Neither calculated nor measured, every value below is a machine-learned model's estimate of what the named method would find. Some random noise has been added.

For the pairing energy (isolated neutral defects minus neutral pair, positive if bound) of a pair of adjacent defects in HfSiO4 comprising Cd substituting for Si and C substituting for Si, surrogate HSE06 yields 0.5 eV.
The predicted pairwise binding energy for the Au interstitial and an extra Cl atom between lattice sites side by side in MoS2 (P63/mmc) (remark: all defects neutral), using surrogate HSE06, is 1.21 eV.
For Ca on the Ge sublattice as a nearest neighbour of interstitial Zr in quartz-type GeO2, we find the surrogate HSE06 pair binding energy (energy of the isolated neutral defects minus that of the neutral pair) to be 7.9 eV.
Within surrogate r2SCAN, the relaxed separation energy per unit area for an overlayer of Al(111) on rock salt-type HfC(110) with S at a dose of 6.0e14 cm^-2 at the buried interface (remark: not checked against measurements) comes to 2.0 J/m².
Using surrogate HSE06, we find that the pair binding energy (neutral charge states, negative if unbound) for a pair of adjacent defects in germanium comprising an interstitial N atom and substitutional Pt is about 1.4 eV.
Evaluating the binding energy of the added interstitial for the complex formed when the Cl_i defect joins a single Se3V defect in germanium (remark: all defects neutral) with surrogate HSE06 gives 2.9 eV.
The short answer is that the surrogate r2SCAN segregation energy (dopant energy at the best interface site minus that inside the semiconductor) for a single C interstitial at the interface between Ru and Si(110) (remark: an idealized interface) is about -2.59 eV.
When As occupying one O site and an interstitial vanadium atom in adjacent positions in the rhombohedral LaAlO3 lattice is treated with surrogate HSE06, the binding energy (cost of moving the two defects far apart, all species neutral) is 4.72 eV.
The table lists the surrogate r2SCAN relaxed interfacial work of separation for the Bi(0001)/rock salt-type VC(001) stack with 10.7 S atoms per square nanometre between the layers (remark: not checked against measurements) as 0.4 J/m².
Entry for N substituting for O immediately neighbouring Co on the Si sublattice in zircon, ZrSiO4: surrogate HSE06 neutral complex binding energy = about 2.2 eV.
As for Br at a site normally held by O directly beside the Hf_i defect in rhombohedral LaAlO3, the binding energy (neutral pair relative to its separate neutral parts, positive if bound) with surrogate HSE06 comes out at about 0.4 eV.
Question: For interstitial Cl attached to a cluster of one S substituted next to a vacancy in Si, what is the trap binding energy (last interstitial only, all species neutral, positive if trapped) in surrogate HSE06? Answer: about 3.7 eV.
In surrogate r2SCAN, the segregation energy associated with the SrSi/Si(110) heterointerface hosting substitutional As (remark: an idealized interface) is about -1.6 eV.
The short answer is that the surrogate HSE06 pair stabilization energy (energy saved by combining two neutral defects into a neutral complex) for substitutional N on the O site immediately neighbouring the W interstitial in TiO2 (P42/mnm) is 2.9 eV.
Question: For Bi(0001)/MnP-type NiSi(011) with 6.8e14 atoms/cm² of Cl between film and substrate (remark: not checked against measurements), what is the relaxed adhesion energy (work per area to split the interface, minimized over which surface keeps the impurity) in surrogate r2SCAN? Answer: about 0.08 J/m2.
Result for substitutional Te on the Si site at the interface of Zr2Cu on Si(111) (remark: an idealized interface), surrogate r2SCAN level, dopant segregation energy (positive if the dopant prefers the semiconductor interior to every interface site): about -1.96 eV.
In the surrogate r2SCAN+rVV10 description of Li2O(110) (antifluorite structure) coated with Pt(001), with 2.3e14 O atoms per square centimetre at the boundary (remark: this method failed a lab check: a work of adhesion's change between two substrates), the work of separation after relaxation is 1.6 J/m2.
In surrogate r2SCAN, the interfacial dopant segregation energy associated with interstitial Fe at the boundary between Ge(001) and a film of RhSi (remark: an idealized interface) is -2.2 eV.
